Machine-learning estimates, not calculations

Im-3m Mo(100) on P-6m2 NbN(10-10) by ML-r2SCAN+rVV10 -> ideal work of separation (W_sep) 3.65 J/m2
tetragonal CuInS2(101) covered by bct In(001) by ML-r2SCAN+rVV10 (remark: this method failed a lab check: work of separation) -> ideal work of separation (W_sep) 0.95 J/m2